Approximate values from a learned model (not first-principles results).

At the ML-r2SCAN meta-GGA level, LuCr4Al8 (R3) shows a ΔHf of -0.23 eV/atom. At the ML-r2SCAN+rVV10 level, STe (P2) shows a ΔHf of 0.06 eV/atom. At the ML-r2SCAN meta-GGA level, YP (Fm3̄m) shows a ΔHf of -1.90 eV/atom. According to ML-r2SCAN meta-GGA, VCoPdMg (P4mm) has a ΔHf of -0.28 eV/atom.